Estimated by a model fitted to DFT

{"formula": "wurtzite ZnO", "sg": "No. 186", "case": "diffusion of Zn-site Mn via Zn vacancies, +3 charge state", "xc": "ML-predicted r2SCAN", "migration barrier [eV]": 2.04}